ML-HSE06+SOC predicts that the interface of GaN with In0.0625Al0.875Ga0.0625N, (0001) orientation, at the in-plane lattice constant of GaN (remark: this method failed a lab check) has an electron barrier from the first layer into the second of 0.89 eV.

ML-HSE06+SOC gives the interface of InGaAs (75% In) with In0.8125Ga0.1875As0.4375P0.5625, (001) orientation, at the in-plane lattice constant of GaAs (remark: this method failed a lab check) an electron barrier from the first layer into the second of 0.25 eV.

ML-HSE06+SOC gives the interface of In0.3125Ga0.6875As0.8125Sb0.1875 with In0.5Al0.5As0.9375Sb0.0625, (001) orientation, at the in-plane lattice constant of InAs (remark: this method failed a lab check) an electron barrier from the first layer into the second of 0.44 eV.

ML-HSE06+SOC gives the interface of Al0.0625Ga0.9375As0.5625Sb0.4375 with InP, (001) orientation, at the in-plane lattice constant of GaAs (remark: this method failed a lab check) an electron barrier from the first layer into the second of -0.34 eV.

ML-HSE06+SOC predicts that the interface of In0.9375Ga0.0625As0.375P0.625 with ZnSeTe (31.25% Te), (110) orientation, at the in-plane lattice constant of Ge (remark: this method failed a lab check) has an electron barrier from the first layer into the second of 0.55 eV.

ML-HSE06+SOC gives the interface of HgZnSe (50% Hg) with AlGaSb (12.5% Al), (001) orientation, at the in-plane lattice constant of AlSb (remark: this method failed a lab check) an electron barrier from the first layer into the second of 0.94 eV.

ML-HSE06+SOC gives the interface of GeSn (3.125% Sn) with SiGe (6.25% Ge), (110) orientation, at the in-plane lattice constant of Si (remark: this method failed a lab check) an electron barrier from the first layer into the second of -0.04 eV.

ML-HSE06+SOC predicts that Al0.5Ga0.5P/Hg0.4375Zn0.5625S on GaAs(001) (remark: this method failed a lab check) has an electron barrier from the first layer into the second of -0.66 eV.

ML-HSE06+SOC predicts that the interface of ZnO with In0.25Al0.4375Ga0.3125N, (10−10) orientation, at the in-plane lattice constant of ZnO (remark: this method failed a lab check) has an electron barrier from the first layer into the second of 0.15 eV.

ML-HSE06+SOC gives the interface of HgCdS (50% Hg) with In0.1875Al0.8125As0.5625Sb0.4375, (110) orientation, at the in-plane lattice constant of GaSb (remark: this method failed a lab check) an electron barrier from the first layer into the second of 1.36 eV.

ML-HSE06+SOC predicts that In0.25Ga0.75As/Hg0.5Zn0.5S0.5Se0.5 on InP(001) (remark: this method failed a lab check) has an electron barrier from the first layer into the second of -0.24 eV.

ML-HSE06+SOC predicts that In0.4375Ga0.5625As/GaAs on InP(001) (remark: this method failed a lab check) has an electron barrier from the first layer into the second of 0.21 eV.

ML-HSE06+SOC predicts that the interface of GaAsSb (75% Sb) with AlGaAs (75% Al), (110) orientation, at the in-plane lattice constant of In0.3125Al0.6875As (remark: this method failed a lab check) has an electron barrier from the first layer into the second of 0.16 eV.

ML-HSE06+SOC gives the interface of InP with In0.8125Ga0.1875As0.9375P0.0625, (110) orientation, at the in-plane lattice constant of InP (remark: this method failed a lab check) an electron barrier from the first layer into the second of -0.35 eV.

ML-HSE06+SOC predicts that In0.8125Ga0.1875P/In0.625Ga0.375As0.1875P0.8125 on InAs(110) (remark: this method failed a lab check) has an electron barrier from the first layer into the second of -0.07 eV.

ML-HSE06+SOC gives the interface of In0.6875Al0.3125As0.75Sb0.25 with In0.25Al0.75As0.625Sb0.375, (001) orientation, at the in-plane lattice constant of ZnTe (remark: this method failed a lab check) an electron barrier from the first layer into the second of 0.66 eV.

ML-HSE06+SOC predicts that the interface of InAs with InGaAs (62.5% In), (110) orientation, at the in-plane lattice constant of InP (remark: this method failed a lab check) has an electron barrier from the first layer into the second of 0.05 eV.

ML-HSE06+SOC gives the interface of ZnO with InGaN (31.25% In), (0001) orientation, at the in-plane lattice constant of ZnO (remark: this method failed a lab check) an electron barrier from the first layer into the second of -0.49 eV.

ML-HSE06+SOC gives In0.1875Al0.8125As0.8125Sb0.1875/CdS0.8125Se0.1875 on InP(001) (remark: this method failed a lab check) an electron barrier from the first layer into the second of -0.97 eV.

ML-HSE06+SOC gives the interface of MgS with InGaP (50% In), (001) orientation, at the in-plane lattice constant of Si0.5Ge0.5 (remark: this method failed a lab check) an electron barrier from the first layer into the second of -0.38 eV.

ML-HSE06+SOC predicts that GaAs0.0625Sb0.9375/In0.125Al0.8125Ga0.0625As on InP(001) (remark: this method failed a lab check) has an electron barrier from the first layer into the second of -0.14 eV.

ML-HSE06+SOC predicts that the interface of CdSe with InAs, (001) orientation, at the in-plane lattice constant of CdTe (remark: this method failed a lab check) has an electron barrier from the first layer into the second of -0.48 eV.

ML-HSE06+SOC gives the interface of CdSSe (87.5% Se) with Cd0.4375Mg0.5625Se0.75Te0.25, (110) orientation, at the in-plane lattice constant of GaSb (remark: this method failed a lab check) an electron barrier from the first layer into the second of 0.72 eV.

ML-HSE06+SOC predicts that the interface of In0.4375Ga0.5625As0.5625P0.4375 with AlPSb (25% Sb), (110) orientation, at the in-plane lattice constant of GaAs (remark: this method failed a lab check) has an electron barrier from the first layer into the second of -0.03 eV.

ML-HSE06+SOC gives the interface of SiGe (50% Ge) with SiGe (43.75% Ge), (001) orientation, at the in-plane lattice constant of Si (remark: this method failed a lab check) an electron barrier from the first layer into the second of -0.03 eV.

ML-HSE06+SOC predicts that the interface of In0.25Al0.4375Ga0.3125Sb with GaAsSb (50% Sb), (001) orientation, at the in-plane lattice constant of InAs (remark: this method failed a lab check) has an electron barrier from the first layer into the second of -0.77 eV.

ML-HSE06+SOC gives In0.4375Al0.5625As/In0.125Al0.875As0.6875Sb0.3125 on GaAs0.8125Sb0.1875(001) (remark: this method failed a lab check) an electron barrier from the first layer into the second of 0.07 eV.

ML-HSE06+SOC predicts that the interface of InGaAs (93.75% In) with Zn0.5625Cd0.4375Se0.9375Te0.0625, (001) orientation, at the in-plane lattice constant of InAs (remark: this method failed a lab check) has an electron barrier from the first layer into the second of 0.56 eV.

ML-HSE06+SOC predicts that the interface of AlGaN (18.75% Al) with InAlN (6.25% In), (0001) orientation, at the in-plane lattice constant of Al0.75Ga0.25N (remark: this method failed a lab check) has an electron barrier from the first layer into the second of 0.76 eV.

ML-HSE06+SOC gives the interface of SiGe (25% Ge) with SiGe (62.5% Ge), (110) orientation, at the in-plane lattice constant of Si0.625Ge0.375 (remark: this method failed a lab check) an electron barrier from the first layer into the second of 0.17 eV.

ML-HSE06+SOC predicts that In0.6875Al0.3125P/Al0.75Ga0.25As0.5625P0.4375 on GaAs(110) (remark: this method failed a lab check) has an electron barrier from the first layer into the second of -0.04 eV.

ML-HSE06+SOC predicts that the interface of Ge with AlAsSb (25% Sb), (001) orientation, at the in-plane lattice constant of GaAs (remark: this method failed a lab check) has an electron barrier from the first layer into the second of -0.10 eV.